# A fitted model's guesses for possibly hypothetical materials (not simulated directly)

formula  space group  case  theory  remark  result
TmAgS2  P21, monoclinic  point defect V_{S}, in the growth limit that most favours this defect  ML-r2SCAN with HSE06 band edges  further charges may be stable  formation energy for E_F in the middle of the band gap 2.58 eV
hafnium(IV) silicate  I41/amd, tetragonal  point defect Mg_{Si}, in the growth limit that most favours this defect  ML-r2SCAN with HSE06 band edges  further charges may be stable  formation energy for E_F in the middle of the band gap 1.11 eV
Rb2Be3Se4  Ibam  Se vacancy, in the growth that favours it most  ML-r2SCAN+rVV10 with HSE06 band edges  further charges may be stable  formation energy for E_F in the middle of the band gap 1.97 eV
pabstite (BaSnSi3O9)  -  point defect Sb_{Si}, in the growth limit that most favours this defect  ML-r2SCAN with HSE06 band edges  further charges may be stable  formation energy for E_F in the middle of the band gap 1.54 eV
Sc3GaO6  R-3  F on O's site, in the growth that favours it most  ML-r2SCAN with HSE06 band edges  further charges may be stable  formation energy for E_F in the middle of the band gap 0.12 eV
Y3Bi5O8I8  Cmm2  Pb on Bi's site  an ML model of the study of a defect (r2SCAN+rVV10, against HSE06's band edges, with one trapped carrier's self-interaction removed)  further charges may be stable  formation energy of the defect with the Fermi level at mid-gap, under growth conditions that favour it 0.21 eV
K6Pd3Br4Cl8  Amm2, orthorhombic  point defect Te_{Cl}  an ML model of the study of a defect (r2SCAN+rVV10, against HSE06's band edges)  further charges may be stable  formation energy of the defect with the Fermi level at mid-gap, under growth conditions that favour it 2.05 eV
high-temperature monoclinic bismuth orthophosphate  -  point defect V_{O}, in the growth limit that most favours this defect  ML-r2SCAN with HSE06 band edges  further charges may be stable  formation energy for E_F in the middle of the band gap 1.22 eV